- PbBiSbO₆ (P3̄1c), calculated at 300 K: ML-DFT (r2SCAN) median free path of the heat carriers 19.9 nm